Surrogate-model predictions

Crystal	Space group	System	Theory	Migration barrier [eV]
wurtzite GaN	-	migration of the arsenic interstitial, +1 charge state	ML-estimated hybrid DFT (HSE06)	1.19
corundum Al2O3	-	migration of the scandium interstitial, +3 charge state	estimated hybrid DFT (HSE06)	3.55
WS2	P63/mmc	P migration by the interstitial mechanism, bulk 2H, charge -1	estimated DFT (r2SCAN)	0.86
ordered zincblende InGaAs2	-	migration of the helium interstitial, +2 charge state	ML-estimated hybrid DFT (HSE06)	0.83
bulk 2H-WSe2	-	migration of the hydrogen interstitial, -1 charge state	estimated DFT (r2SCAN)	1.01
zincblende BN	-	migration of the chromium interstitial, +1 charge state	ML-DFT (r2SCAN)	1.95
SiC	F-43m	As migration by the vacancy mechanism, 3C, on Si's site, paired with a vacancy of Si, charge +2	ML-estimated hybrid DFT (HSE06)	6.95
CdTe	F-43m	Ge migration by the interstitial mechanism, zinc-blende, charge +2	estimated DFT (r2SCAN)	0.79
MoS2	P63/mmc	Ta migration by the interstitial mechanism, bulk 2H, charge +1	ML-predicted DFT (r2SCAN)	1.46
tetragonal ZrO2	-	migration of the lutetium interstitial, +3 charge state	ML-predicted DFT (r2SCAN)	2.46
wurtzite BeO	-	migration of the tungsten interstitial, +1 charge state	ML-estimated DFT (r2SCAN)	1.98
zincblende InP	-	indium-vacancy-assisted migration of indium-site barium, -4 charge state	ML-estimated hybrid DFT (HSE06)	2.23
Sc2O3	Ia-3	Ta migration by the vacancy mechanism, bixbyite, on Sc's site, paired with a vacancy of Sc, charge -1	ML-estimated hybrid DFT (HSE06)	3.43
zincblende ZnTe	-	migration of the aluminum interstitial, -1 charge state	surrogate DFT (r2SCAN)	0.95
zircon-type ZrSiO4	-	migration of the sulfur interstitial, neutral	ML-predicted DFT (r2SCAN)	0.52
HfO2	P21/c	C migration by the vacancy mechanism, monoclinic, on O's site, paired with a vacancy of O, charge +2	estimated hybrid DFT (HSE06)	2.4
bixbyite In2O3	-	migration of the hydrogen interstitial, -1 charge state	ML-DFT (r2SCAN)	1.33
wurtzite AlN	-	migration of the antimony interstitial, +1 charge state	ML-predicted DFT (r2SCAN)	1.65
α-quartz SiO2	-	oxygen-vacancy-assisted migration of oxygen-site bromine, +1 charge state	ML-DFT (r2SCAN)	4.85
zircon-type HfSiO4	-	oxygen-vacancy-assisted migration of oxygen-site bromine, -1 charge state	ML-DFT (r2SCAN)	4.31
WC-type TaN	-	nitrogen-vacancy-assisted migration of nitrogen-site zirconium	estimated DFT (r2SCAN)	4.9
β-Si3N4	-	migration of the gallium interstitial, neutral	ML-hybrid DFT (HSE06)	0.27